tetragonal Ti$_{14}$FeCu$_{21}$Ni$_{6}$Pd$_{30}$ (space group I$\bar{4}$m2) by ML-r2SCAN meta-GGA → 11 component of the elastic stiffness tensor in Voigt notation 242 GPa
monoclinic Sc$_{3}$Se$_{2}$S$_{2}$ (space group C2/m) by ML-r2SCAN meta-GGA → 11 component of the elastic stiffness tensor in Voigt notation 124 GPa
orthorhombic Cu$_{4}$Rh$_{3}$Al (space group Immm) by ML-r2SCAN meta-GGA → 11 component of the elastic stiffness tensor in Voigt notation 254 GPa
orthorhombic GdCd(SO$_{4}$)(OH)$_{3}$ (space group Pnma) by ML-r2SCAN+U → 11 component of the elastic stiffness tensor in Voigt notation 111 GPa